A fitted model's guesses for known or invented materials (not first-principles results).

With ML-r2SCAN+rVV10, we obtain for amorphous Au86Ti14 oxide (remark: a learned potential made the glass) a Young's modulus E of 58 GPa.